Machine-learning estimates, not calculations

Crystal, Symmetry, System, Functional, Result
monoclinic ZrHfO4, "Pc, no. 7", "B–Al defect pair (B(Hf)–Al(Zr)), an ordered alloy", surrogate HSE06, pairing energy for Al(Zr)× + B(Hf)• -> (Al(Zr)–B(Hf))• (> 0 is attractive) 1.24 eV
alpha-Al2O3, -, Re–Nb defect pair (Re(Al)–Nb(Al)), ML-estimated HSE06, pairing energy for Nb(Al)•• + Re(Al)•• -> (Nb(Al)–Re(Al))•••• (> 0 is attractive) -1.45 eV
zinc-blende GaAs, F-43m, C on As's site next to interstitial H, ML-HSE06, pairing energy for neutral defects (> 0 is attractive) 2.71 eV
4H-SiC, P63mc, P on C's site next to Y on C's site, ML-estimated HSE06, pairing energy for P(C)• + Y(C)•• -> (P(C)–Y(C))••• (> 0 is attractive) -0.43 eV